Estimates from a network trained on simulations for real and hypothetical materials.

- Ag2HgGeTeS3 [No. 8]: ML-r²SCAN electronic permittivity by r2SCAN 9.2
- YAlSe3(100) [No. 62], from the bulk band edges: ML-HSE ionization potential 6.25 eV
- a-Si–S (6 at.% Si and 94 at.% S): ML-r²SCAN (remark: a learned potential made the glass) static dielectric constant 4.51
- NaNbO3–Ca0.5Pb0.5Hf0.25Ge0.75O3 heterointerface, strained to LaScO3 (001): an ML model of a dielectric-dependent hybrid + spin-orbit coupling (remark: this method failed a lab check) hole barrier from the first layer into the second -0.73 eV
- Ba8Hf3Ti3Te6S18 [No. 166]: ML-HSE predicted band gap 0.47 eV
- MgRuAs(001) [No. 62]: ML-r²SCAN adsorption energy of H by r2SCAN -0.59 eV
- Fm-3m CsF(100) on P-3m1 HfS2(0001): ML-r2SCAN+rVV10 (remark: this method failed a lab check) work of separation 0.20 J/m²
- NaIO4 [No. 14]: ML-r²SCAN hole mass 9.1 m_e
- BaMgOI2 [No. 12]: ML-HSE predicted band gap 4.39 eV
- K3Nd4GaTe8 [No. 166]: ML-r2SCAN+rVV10 shear modulus 19.3 GPa
- Sc5Co2Sb10Ir2 [No. 127]: ML-r²SCAN bulk modulus 94 GPa
- Co2FeAl (111)/BaCu2O2 (100) interface: ML-r2SCAN+rVV10 (remark: this method failed a lab check) work of separation 2.29 J/m²
- Fe2S3 [No. 44]: ML-HSE predicted band gap 1.77 eV
- InGaAs2 (001) with a Pd2As overlayer: ML-r2SCAN with HSE06 band edges (remark: this method failed a lab check) electron barrier 0.09 eV
- film of Fe (110) on orthorhombic perovskite-type LaGaO3 (010): ML-r2SCAN+rVV10 with HSE06 band edges electron barrier 2.42 eV
- Al (110)/B4C (010) interface: ML-r2SCAN+rVV10 with HSE06 band edges (remark: this method failed a lab check) electron barrier 1.94 eV